Within ML-DFT (r2SCAN), Ca3CuGa3Sn2 in P-62m, no. 189 is found to have a mean imaginary part of the interband dielectric function from 800 to 2500 nm of 33.

AlMoO4F in Pnma, no. 62 was studied in ML-r²SCAN+rVV10, where its net magnetic moment μ equals 0.00 Bohr magnetons per atom.